Surrogate-model predictions

crystal  case  method  pairing energy for Fermi level in the middle of the gap (positive means attraction) [eV]
monoclinic hafnium dioxide  substitutional potassium impurity at the hafnium site neighboring a substitutional aluminum impurity at the hafnium site  ML-predicted hybrid DFT (HSE06)  0.35